ML-r²SCAN+rVV10 predicts that GeBiF7 (P4/mnc) (remark: without LO-TO splitting) has a highest zone-center phonon frequency of 680 cm-1.
ML-DFT-r2SCAN predicts that HgZnS2 (R-3m) (remark: without LO-TO splitting) has a highest zone-center phonon frequency of 361 cm-1.
ML-r²SCANh gives ZnSiO3 (Cm) (remark: without LO-TO splitting) a highest zone-center phonon frequency of 1081 cm-1.
ML-r²SCAN+U gives Ga4FeMgO8 (P321) (remark: without LO-TO splitting) a highest zone-center phonon frequency of 738 cm-1.
ML-DFT-HSE06 predicts that Ga5Nd3SiO14 (I4_1/a) (remark: without LO-TO splitting) has a highest zone-center phonon frequency of 906 cm-1.
ML-DFT-r2SCAN gives BiKTeS (P2_1/m) (remark: without LO-TO splitting) a highest zone-center phonon frequency of 238 cm-1.
ML-DFT-r2SCAN gives CuSc4O7 (C2/m) (remark: without LO-TO splitting) a highest zone-center phonon frequency of 677 cm-1.
ML-DFT-r2SCAN gives Rb8Ga5F15 (Fd-3) (remark: without LO-TO splitting) a highest zone-center phonon frequency of 548 cm-1.
ML-r²SCAN+rVV10 predicts that AlAg2TlS4 (I-4) (remark: without LO-TO splitting) has a highest zone-center phonon frequency of 429 cm-1.
ML-DFT-r2SCAN predicts that MgAg6F12 (R-3) (remark: without LO-TO splitting) has a highest zone-center phonon frequency of 470 cm-1.
ML-DFT-r2SCAN gives CuCa2GaSe4 (P1) (remark: without LO-TO splitting) a highest zone-center phonon frequency of 267 cm-1.
ML-r²SCAN+U gives V3Fe3Si2S2O20 (Cm) (remark: without LO-TO splitting) a highest zone-center phonon frequency of 1185 cm-1.
ML-r²SCAN+rVV10 predicts that Te2S (R3m) (remark: without LO-TO splitting) has a highest zone-center phonon frequency of 262 cm-1.
ML-DFT-HSE06 gives Zr3Nb2O8 (C2/m) (remark: without LO-TO splitting) a highest zone-center phonon frequency of 687 cm-1.
ML-r²SCAN+rVV10 predicts that Sc2Te3 (P-31c) (remark: without LO-TO splitting) has a highest zone-center phonon frequency of 269 cm-1.
ML-DFT-r2SCAN predicts that Dy3Si2O6Cl5 (C2/m) (remark: without LO-TO splitting) has a highest zone-center phonon frequency of 1113 cm-1.
ML-DFT-r2SCAN predicts that Nb2ZrFe3O9 (P-3m1) (remark: without LO-TO splitting) has a highest zone-center phonon frequency of 754 cm-1.
ML-DFT-r2SCAN predicts that Sn3Sr14As12 (R3) (remark: without LO-TO splitting) has a highest zone-center phonon frequency of 216 cm-1.
ML-r²SCAN+U predicts that SnVSrO4 (Cmc2_1) (remark: without LO-TO splitting) has a highest zone-center phonon frequency of 695 cm-1.
ML-r²SCAN+rVV10 gives CdMo2F6·6H2O (P-1) (remark: without LO-TO splitting) a highest zone-center phonon frequency of 3571 cm-1.
ML-r²SCAN+rVV10 predicts that PbCu16Zn8Ge7S32 (P-4) (remark: without LO-TO splitting) has a highest zone-center phonon frequency of 386 cm-1.
ML-HSE06+D3 predicts that Sb2TeSe2 (R-3m) (remark: without LO-TO splitting) has a highest zone-center phonon frequency of 203 cm-1.
ML-r²SCAN+U predicts that Co4Rb10O9 (P1) (remark: without LO-TO splitting) has a highest zone-center phonon frequency of 699 cm-1.
ML-DFT-r2SCAN predicts that NaMgGa3H12 (P21/c) (remark: without LO-TO splitting) has a highest zone-center phonon frequency of 1980 cm-1.
ML-r²SCAN+rVV10 gives Sc5Cs2S6 (R-3m) (remark: without LO-TO splitting) a highest zone-center phonon frequency of 364 cm-1.
ML-DFT-r2SCAN gives Ba2(OH)2IBr (P3m1) (remark: without LO-TO splitting) a highest zone-center phonon frequency of 3429 cm-1.
ML-r²SCANh predicts that MgBa3O4 (P-6m2) (remark: without LO-TO splitting) has a highest zone-center phonon frequency of 568 cm-1.
ML-r²SCAN+rVV10 gives Hg3Al2S6 (P3m1) (remark: without LO-TO splitting) a highest zone-center phonon frequency of 484 cm-1.
ML-r²SCAN+rVV10 gives Bi2SrTe4 (Cccm) (remark: without LO-TO splitting) a highest zone-center phonon frequency of 148 cm-1.
ML-DFT-r2SCAN gives Nb2Te4O13 (Pc) (remark: without LO-TO splitting) a highest zone-center phonon frequency of 916 cm-1.
ML-DFT-r2SCAN predicts that Sr3PaO6 (P21/c) (remark: without LO-TO splitting) has a highest zone-center phonon frequency of 633 cm-1.
ML-DFT-r2SCAN gives YCaGeH (P3m1) (remark: without LO-TO splitting) a highest zone-center phonon frequency of 994 cm-1.